* silicon magnesium yttrium oxide glass (Mg/(Si+Mg+Y) = 0.21, Y/(Si+Mg+Y) = 0.08): ML-r2SCAN meta-GGA (remark: a learned potential made the glass) energy of formation per atom -2.98 eV per atom
* Te-Si glass (28 at.% Si, balance Te): ML-r2SCAN+D3 (remark: a learned potential made the glass) energy of formation per atom 0.02 eV per atom
* Se-Te-Hg-Sb glass (34 at.% Te, 14 at.% Hg and 9 at.% Sb, balance Se): ML-r2SCAN+D3 (remark: a learned potential made the glass) energy of formation per atom -0.10 eV per atom
* Te-As-S-Ga-Ge glass (31 at.% As, 18 at.% S, 10 at.% Ga and 9 at.% Ge, balance Te): ML-r2SCAN+D3 (remark: a learned potential made the glass) energy of formation per atom -0.09 eV per atom